Approximate values from a learned model for materials that may not exist (not calculations):

Within ML-r2SCAN, CuCo4GaN in Cmmm, No. 65 is found to have a net magnetic moment μ of 0.510 μ_B/atom.

Hg3K2S4 in Ibam, No. 72 was studied in ML-r²SCAN and r²SCAN+rVV10, where its lattice contribution to the permittivity ε_latt equals 10.8.

Within ML-r2SCAN, AuNa2KO3 in Pmmn, No. 59 is found to have a max. phonon frequency of 659 cm^-1.

Within ML-r2SCAN, V2NbBaN5 in Cmcm, No. 63 is found to have a min(E_non-FM) − E_FM of -9 meV per magnetic atom.

Ir4CoS8 in P63/mmc, No. 194 was studied in ML-r2SCAN, where its T_ord (mean field) equals 116 K.

Within ML-r2SCAN, Ti2ZrRaO7 in C2, No. 5 is found to have a stiffness matrix element C66 of 42.2 GPa.

Within ML-r²SCAN+rVV10 shifted to the HSE06 gap, In2ZnGeN4 in R3m, No. 160 is found to have a refractive index n in the crystallographic c direction at λ = 589 nm of 2.69.

Within ML-r2SCAN, NpAsS4 in I41/acd, No. 142 is found to have a m_n* parallel to the (001) plane of 7.0 mₑ.

Within ML-r2SCAN, Hf2TaRh3 in R-3m is found to have a reflectance at the local minimum of the reflection spectrum of 50.4 %.

Within ML-r²SCAN+rVV10, MoNb2Sb4Te2 in R3m, No. 160 is found to have a density of states at the Fermi level of 0.231 per eV per atom.

Within ML-r2SCAN, Mn4Ti3As4 in C2/c, No. 15 is found to have a stiffness matrix element C66 of 67.7 GPa.

Within ML-r2SCAN, TaZrSi2 in P6/mmm, No. 191 is found to have a lowest principal unscreened plasma frequency of 3.65 eV.